Mn2C3 (C2/m) by ML-r2SCAN meta-GGA → estimated gap slope with log volume 1.05 eV
AgRhF4 (C2/c) by ML-r2SCAN meta-GGA → estimated gap slope with log volume 0.56 eV
Ca2NbAg3PbO8 (R-3) by ML-r2SCAN meta-GGA → estimated gap slope with log volume -1.22 eV
Tl12CdSn3S13 (C2) by ML-r2SCAN meta-GGA → estimated gap slope with log volume 2.81 eV
Sr6ZrTe3O17 (Cmce) by ML-r2SCAN meta-GGA → estimated gap slope with log volume -6.62 eV
Li2Sc2ZrS6 (P-31m) by ML-r2SCAN meta-GGA → estimated gap slope with log volume 3.17 eV
MnAlTeO6 (C2/c) by ML-r2SCAN+U → estimated gap slope with log volume 0.71 eV
Gd2S2O7 (P21/c) by ML-r2SCAN+U → estimated gap slope with log volume -4.05 eV
C20H14SSe (P-1) by ML-r2SCAN+rVV10 → estimated gap slope with log volume 1.03 eV
LaNi3Mo4O12 (Im-3) by ML-r2SCAN+U → estimated gap slope with log volume 1.30 eV
Sr4Y2TaNbCu4O16 (C2) by ML-r2SCAN meta-GGA → estimated gap slope with log volume 0.55 eV
C2H8N10O4 (P21/c) by ML-r2SCAN+rVV10 → estimated gap slope with log volume 1.18 eV
CsCu3TiS4 (P21/m) by ML-r2SCAN meta-GGA → estimated gap slope with log volume 0.26 eV
Gd(HThO2)3 (P-1) by ML-r2SCAN+rVV10 → estimated gap slope with log volume -0.25 eV
KNaSr2P3C6N3 (P-1) by ML-r2SCAN meta-GGA → estimated gap slope with log volume 1.76 eV
BaCaO3 (P1) by ML-r2SCAN+U → estimated gap slope with log volume -0.70 eV